Machine-learning estimates, not calculations

* β-silicon nitride, titanium on the silicon site next to phosphorus on the nitrogen site: ML-predicted HSE06 binding energy for P_{N}^{×} + Ti_{Si}′′ ⇌ (P_{N}-Ti_{Si})′′ (energy released on pairing) 0.55 eV
* diamond cubic Si (Fd-3m), Ag on Si's site next to interstitial Co: ML-estimated HSE06 binding energy for neutral pair from neutral constituents (energy released on pairing) 1.4 eV
* molybdenite (molybdenum disulphide) (P6_3/mmc, No. 194), tantalum on the molybdenum site next to tantalum on the molybdenum site: estimated HSE06 binding energy for Ta_{Mo}′ + Ta_{Mo}′ + h⁺ ⇌ (Ta_{Mo}-Ta_{Mo})′ (energy released on pairing) -0.18 eV
* monoclinic HfO2 (P21/c), Ca on Hf's site next to Se on O's site: surrogate HSE06 binding energy for Ca_{Hf}^{×} + Se_{O}^{••} ⇌ (Ca_{Hf}-Se_{O})^{••} (energy released on pairing) 2.88 eV